Formula & Symmetry & Functional & Remark & Result \\
\hline
Ag2Sr3PaSe6 & C2/m & ML-r²SCAN+rVV10 & - & electron DOS mass mde 4.6 mₑ \\
VTi2C2 & R-3m & ML-r2SCAN meta-GGA & - & imaginary dielectric function ε2 (interband only) at 1 eV 29.5 \\
AgV4O10 & Cmcm & ML-r²SCAN+U & - & elastic constant C33 127 GPa \\
amorphous Te54Nb37Ti9 oxide & - & ML-r²SCAN with HSE06's shift & a learned potential made the glass; this method failed a lab check & n(633 nm) 2.201 \\
MgV4O10 & Amm2 & ML-r²SCAN+U+rVV10 shifted to the HSE06 gap & - & absorption threshold for vertical transitions at α = 10 μm⁻¹ 3.91 eV \\
BaCdZn2S4 & I-42m & ML-r²SCAN+rVV10 and r²SCAN & - & maximum longitudinal piezoelectric stress coefficient 0.24 C/m2 \\
K2Pt(CO)4 & Pmmn, #59 & ML-r2SCAN meta-GGA & - & largest gap in the vibrational density of states (VDOS) 1084 1/cm \\
GaSnIrS2 & Cm, #8 & ML-r²SCAN+SOC & - & spin splitting of the valence band 51.23 meV \\
HfIrGa2 & Pnna, #52 & ML-r2SCAN meta-GGA & - & imaginary dielectric function ε2 (interband only) at 0.5 eV 39.8 \\
MgPdZn5 & P4/mmm, #123 & ML-r2SCAN meta-GGA & - & wavelength of the dip in reflectivity 476 nm \\
FeRe3Ir4 & C2/m, #12 & ML-r2SCAN meta-GGA & - & DOS(EF) 0.604 per eV per atom \\
TlGeF7 & P21/c, #14 & ML-r2SCAN meta-GGA & - & estimated bandgap volume deformation potential αV -3.89 eV \\